Estimates, from a fitted model

# ML-estimated static relative permittivity; ML-estimated formation enthalpy [eV/at.]; ML-estimated Debye temperature [K]; ML-estimated band-gap energy [eV]
CdSiSnO5, 11 -2.27 440 4.3
Sr2MoTeO6, 13 -2.39 300 2.7
antimony pentabromide, 6.0 -0.47 110 2.2
K4Zn2CoBr10, 6.2 -1.48 150 3.3
Ca2YVO6, 14 -3.28 500 3.0
Nd2Ti2O5Se2, 31 -3.09 350 1.3
Sb2TeO4(SO3)2, 17 -1.40 260 3.9
CoTi2O2(AsO4)2, 12 -2.16 490 2.4
Bi2Pb2O7, 36 -1.11 300 1.8
KCr0.2Co1.8O4, 9 -1.54 340 1.0
BaLi2Nb2O7, 51 -2.92 480 3.4
Al0.9In0.1N, 10 -1.47 820 5.0
YAs4BrO14, 8 -1.50 350 4.5
KNdSb2Se7, 23 -0.81 170 1.4
Fe2ZnSnO6 (P21/c, monoclinic), 17 -1.76 510 2.0
CaMg(SnO3)2, 12 -2.51 520 4.3